Surrogate-model predictions

formula, symmetry, system, method, neutral binding energy [eV]
monoclinic HfO2, P21/c, 1NN complex of a single Li interstitial with a single Se atom replacing O, ML-predicted HSE06, 0.29